Learned estimates of DFT results for materials that may not exist (not simulated directly):

[ML-r2SCAN meta-GGA] BaCaMgSi₂O₇ in P2₁, #4: maximum thickness-shear electromechanical coupling coefficient k² = 2 %
[ML-r2SCAN meta-GGA] Y₃Zn₁₃Ga₁₂Ir₂ in P3m1, #156: optical reflectivity R at 450 nm = 61 %
[ML-r2SCAN meta-GGA] Ca4Sb2Te in I-42d: V/N = 30 Å³/atom
[ML-r2SCAN meta-GGA] YPd₂Pt₃ in P4/mmm, #123: C33 = 254 GPa
[ML-r²SCAN+rVV10 and r²SCAN] Cd2SnSiAs4 in I-4: electron polaron binding energy = 1 meV
[ML-r2SCAN meta-GGA] lanthanum fluoride selenide in P6₃/mmc, #194: V/N = 21 Å³/atom
[ML-r2SCAN meta-GGA] BaAl₄Sb₂ in I4/mcm, #140: optical reflectivity R at 550 nm = 56 %
[ML-r2SCAN meta-GGA] Sr₂SiB₂O₇ in P4̄2₁m, #113: vibrational contribution to the free energy at 298 K = 77 meV atom⁻¹
[ML-r2SCAN meta-GGA] Zr₃Mn₄Ni in Pm, #6: vibrational contribution to the free energy at 298 K = -20 meV atom⁻¹
[ML-r²SCAN+rVV10 shifted to the HSE06 gap] tristrontium uranate in R3̄c, #167: n⊥c (λ = 589 nm) = 1.9
[ML-r²SCAN and r²SCAN+rVV10] Cd5Hg3Sb3Te3Br7 in Pmma: sub-bandgap reflectance = 0.19
[ML-r²SCAN+rVV10] Pb (111) on top of rhenium trioxide-structured ReO₃ (110): interfacial distance = 2.0 Å